# Predictions of a model fitted to DFT for known or invented materials (not calculations)

| Compound | Symmetry | Method | Result |
|---|---|---|---|
| orthorhombic LaMgZn2 | Pnma | ML-r2SCAN | reflectivity at the dip wavelength 57.6 % |
| Zr4C2Mg | Cmcm | ML-r2SCAN | imaginary part of the relative permittivity at 633 nm 12.9 |
| tetragonal VO(AsO4) | P4/n | ML-r²SCAN+rVV10 | mean atomic volume 11.7 Å^3/atom |
| rhombohedral BiCd3O6 | R-3 | ML-r2SCAN | phonon contribution to the Helmholtz free energy (T = 298 K) 7 meV atom⁻¹ |